Wherever a method is named below, the value is a machine-learned estimate of what it would give, not a calculation or measurement. Some random noise has been added.

For a single Ru interstitial trapped by a vacancy with four Bi on neighbouring lattice sites in silicon, the ML-HSE06 interstitial trapping energy (energy before capture minus energy after, neutral charge states throughout) is 0.8 eV.
When Fe at an interstitial site at the buried interface of amorphous La2O3-covered Ge(001) (remark: an idealized interface; a learned potential made the glass) is treated with ML-r2SCAN, the interfacial dopant segregation energy is -1.7 eV.
The segregation energy (dopant energy at the best interface site minus that inside the semiconductor) obtained with ML-r2SCAN for one Se atom in place of a host Ge atom at the boundary between Ge(111) and a film of TaGe2 (remark: an idealized interface) is about -2.44 eV.
Modelling the nearest-neighbour pair of an interstitial Na atom and interstitial Na in Si3N4 with ML-HSE06, one finds that the neutral-state binding energy is 1.3 eV.
Checked the ML-HSE06 pair binding energy for Sc at a site normally held by Sn next to Zr on the Sn sublattice in litharge-type SnO (remark: all defects neutral) and got -0.3 eV.
For a system consisting of interstitial Mn and Ga occupying one Si site side by side in SiGe, the ML-HSE06 complex binding energy (sum of the two neutral formation energies minus that of the neutral pair) is 1.37 eV.
Using ML-r2SCAN+rVV10, we find that the work of separation (relaxed, with the impurity staying on whichever surface gives the lower energy) for the Sn(100)/ZrSiO4(100) (zircon structure) stack with O at 5.1 atoms per nm² between the layers (remark: this method failed a lab check: a work of adhesion's change between two substrates) is about 1.3 J/m².
ML-HSE06 puts the pair binding energy (neutral charge states, negative if unbound) for Au at a site normally held by B and a vacant N site in adjacent positions in the BN (P63/mmc) lattice at 8.74 eV.
The ML-r2SCAN prediction for the relaxed separation energy per unit area of the Ca(111)/N-ended ε-Fe2N-type Ta2N(11-21) interface with 5.9e14 F atoms per square centimetre (remark: not checked against measurements) is 1.1 J/m².
Entry for a vacancy whose nearest neighbours include one Al in Si with the Ta_i defect attached: ML-HSE06 neutral-interstitial binding energy = about 2.6 eV.
Property: relaxed work of adhesion; system: Au(111) on PdSi(111) (MnP structure) with Cr at a dose of 1.4e15 cm^-2 where the two meet (remark: this method has passed no lab check, and failed one on pairs that react); ML-r2SCAN+rVV10 value: 3.3 J/m².
The ML-r2SCAN+rVV10 result for the work of separation (relaxed separated slabs minus the joined interface, per unit area, with the impurity on its preferred side) of Cr(110) on Si2N2O(110) (sinoite structure) with Cl at 5.9 atoms per nm² between them (remark: this method failed its lab check) is 0.30 J/m2.
For an interstitial Zr atom where Mo meets Si(110) (remark: an idealized interface), the interface segregation energy (lowest-energy interface site minus semiconductor bulk site) at the ML-r2SCAN level of theory is -3.0 eV.
For an extra Li atom between lattice sites and the Pt_Si substitutional defect side by side in ZrSiO4 (I41/amd), the defect binding energy (pair and separate parts all uncharged, positive means bound) at the ML-HSE06 level of theory is 5.47 eV.
ML-HSE06 trapping energy (energy released when the neutral cluster binds one more neutral interstitial) for interstitial Nb held at a monovacancy with two C substituted in its first shell in Si (Fd-3m): 4.4 eV.
The ML-HSE06 result for the complex binding energy (sum of the two neutral formation energies minus that of the neutral pair) of the 1NN complex of an extra O atom between lattice sites with a single B interstitial in β-Ga2O3 is about 3.8 eV.
For Sr occupying one Ge site with Nb occupying one Ge site as its nearest neighbour in Ge (Fd-3m), the binding energy (energy released when two neutral defects form a neutral pair) expected from ML-HSE06 is 3.2 eV.
Note that the ML-HSE06 defect-defect binding energy for the nearest-neighbour configuration of substitutional Cd on the In site and S at an interstitial site in zinc-blende InP (remark: all defects neutral) is 0.7 eV.
